Calculated results with some random noise added

approximate hybrid DFT (HSE06) gives H migration by the interstitial mechanism in ZnTe (F-43m) (zinc-blende, charge -1) a migration barrier for 3D diffusion of 0.51 eV. approximate hybrid DFT (HSE06) predicts that a vacancy of O next to a vacancy of Si in Si2N2O (Cmc21) (remark: v_O–v_Si(-3) may not be converged; v_Si(-3) may not be converged; v_Si can rearrange into a lower defect) has a complex binding energy (positive = bound) for V(O)^{0} + V(Si)^{3-} → (V(O)–V(Si))^{3-} of 2.36 eV. approximate DFT (r2SCAN) gives Cl migration by the vacancy mechanism in GeO2 (P42/mnm) (rutile, on O's site, paired with a vacancy of O, charge +3) (remark: The guest and the vacancy have formal charges of one sign, so they may repel, and be kept together only by the definition) a migration barrier for 3D diffusion of 2.17 eV. approximate hybrid DFT (HSE06) gives the Si–F complex (Si(Hf)–F(O)) in monoclinic ordered Hf0.5Zr0.5O2 (Pc) (alloy in an ordered configuration) a complex binding energy (positive = bound) for F(O)^{+} + Si(Hf)^{0} → (F(O)–Si(Hf))^{+} of 1.01 eV. approximate hybrid DFT (HSE06) predicts that a zinc divacancy (V(Zn)–V(Zn)) in ZnO (zinc(II) oxide) (remark: the host may rearrange around v_Zn–v_Zn(-1)) has a complex binding energy (positive = bound) for V(Zn)^{-} + V(Zn)^{0} → (V(Zn)–V(Zn))^{-} of 1.26 eV. approximate hybrid DFT (HSE06) gives B on Ga's site next to interstitial F in wurtzite GaN (P63mc) (remark: B_Ga–F_i can rearrange into a lower defect; F_i can rearrange into a lower defect) a complex binding energy (positive = bound) for neutral defects of 1.48 eV. approximate hybrid DFT (HSE06) gives the Zr–Ti complex (Zr(Al)–Ti(Al)) in AlN (aluminium nitride) an E(-/2-) - E_VBM of 5 eV. approximate hybrid DFT (HSE06) gives the vacancy–C complex (V(O)–C(O)) in polar orthorhombic hafnium dioxide (Pca2_1) a complex binding energy (positive = bound) for C(O)^{2-} + V(O)^{2+} → (C(O)–V(O))^{0} of 0.73 eV. approximate hybrid DFT (HSE06) predicts that the vacancy–Zn complex (V(O)–Zn(Sn)) in cassiterite (stannic oxide) has a complex binding energy (positive = bound) for Zn(Sn)^{0} + V(O)^{2+} → (Zn(Sn)–V(O))^{2+} of 1.24 eV. approximate hybrid DFT (HSE06) predicts that H at an interstitial site (H(i)) in 2H-tungsten disulphide has an E(0/-) - E_VBM of 1.62 eV. approximate hybrid DFT (HSE06) gives the Ta–Cl complex (Ta(Zr)–Cl(O)) in baddeleyite (zirconium oxide) (remark: the host may rearrange around Cl_O(+3)) a complex binding energy (positive = bound) for Cl(O)^{3+} + Ta(Zr)^{+} → (Cl(O)–Ta(Zr))^{4+} of -0.74 eV. approximate hybrid DFT (HSE06) gives the Ge–Al complex (Ge(Si)–Al(Si)) in Si (elemental silicon) a complex binding energy (positive = bound) for Al(Si)^{-} + Ge(Si)^{0} → (Al(Si)–Ge(Si))^{-} of 0.2 eV. approximate hybrid DFT (HSE06) gives a S dopant on a C site (S(C)) in 4H-carborundum an E_CBM - E(2+/+) of 0.69 eV. approximate hybrid DFT (HSE06) gives the La–Cl complex (La(Al)–Cl(O)) in corundum (aluminium oxide) (remark: Cl_O–La_Al(-1) has rearranged away from the named sites; the host may rearrange around Cl_O–La_Al(-1)) an E(+/-) - E_VBM of 7.45 eV. approximate hybrid DFT (HSE06) gives the Zr–Y complex (Zr(La)–Y(La)) in hexagonal lanthanum(III) oxide a complex binding energy (positive = bound) for Y(La)^{0} + Zr(La)^{+} → (Y(La)–Zr(La))^{+} of 0.49 eV. approximate hybrid DFT (HSE06) predicts that the Hf–Al complex (Hf(In)–Al(In)) in bixbyite indium sesquioxide (Ia-3) has a complex binding energy (positive = bound) for neutral defects of -0.09 eV.